FeSi₁₆H₁₂ (space group #12); ML-HSE06; optical dielectric constant 7.08
C₄H₈MnN₂O₆ (space group #15); ML-HSE06; optical dielectric constant 2.38